Learned estimates of DFT results for real and hypothetical materials:

## Mn-Be-Ir-Pt compound Mn3Be12Ir3Pt in #123, (1 1 0) slab
ML-DFT (r2SCAN) results
E_vac − E_F: 4.8 eV

## Mn3TiSe6 in P31m, (2-1-11) surface
ML-DFT (r2SCAN) results
E_vac − E_F: 5.3 eV

## iron gallium carbide (Fe6GaC) in #148, (01-12) slab
ML-DFT (r2SCAN) results
E_vac − E_F: 4.4 eV

## Sr5Hg2 in C2/c, (11-1) surface
ML-DFT (PBEsol) results
E_vac − E_F: 2.6 eV

## yttrium manganese germanide (Y2Mn3Ge4) in #10, (1 1 2) slab
ML-DFT (r2SCAN) results
E_vac − E_F: 4.0 eV

## Sr-Pd compound Sr2Pd in #62, (1 0 1) slab
ML-DFT (r2SCAN) results
E_vac − E_F: 2.6 eV

## Ba-Zn-In compound BaZn2In3 in #127, (2 1 1) slab
ML-r²SCAN+rVV10 results
E_vac − E_F: 3.6 eV

## Cu11Pd2Se4S6 in Pmc21, (010) surface
ML-DFT (r2SCAN) results
E_vac − E_F: 5.5 eV

## cerium molybdenum nitride (Ce3MoN3) in #176, (10-10) slab
ML-DFT (r2SCAN) results
E_vac − E_F: 2.5 eV

## Ta-Mn compound Ta3Mn2 in #139, (1 1 2) slab
ML-r²SCAN+rVV10 results
E_vac − E_F: 4.1 eV

## ordered Cu4Se1.5S1.5(10-17) in #166
ML-r²SCAN+D4 results
E_vac − E_F: 5.4 eV

## Hf-Ag compound HfAg2 in #139, (0 0 1) slab
ML-DFT (r2SCAN) results
E_vac − E_F: 4.4 eV